| Formula | Space group | Theory | Result |
|---|---|---|---|
| ordered BaSe$_{0.8}$S$_{0.2}$ | #71 | ML-r2SCAN+rVV10 | valence band DOS mass 1.8 mₑ |
| VCrSi$_{6}$ | #55 | ML-r²SCAN | Poisson coefficient 0.17 |
| Sr$_{2}$ZrCu$_{2}$ | #15 | ML-r²SCAN | imaginary part of the interband dielectric function at 0.75 eV 44 |
| Al3Zn3NiF17 | Pc | ML-r²SCAN | normal-incidence reflectivity from ε$_{∞}$ 0.036 |